Within ML-DFT (r2SCAN), the (20-25) La2Mg3Si surface (R-3m, no. 166) is found to have a work function Φ of 2.9 eV. Within ML-r²SCAN+U, CdSr2Mn2O8 (C2, no. 5) is found to have a m_e* of 6 m_e. Ti16Ta12.2Zr3.1O68.7 glass was studied in ML-DFT (r2SCAN) (remark: a learned potential made the glass), where its static dielectric constant equals 24. NbZr3Pt4 (P4/mmm, no. 123) was studied in ML-DFT (r2SCAN), where its Drude plasma energy ħΩ_p equals 5.8 eV.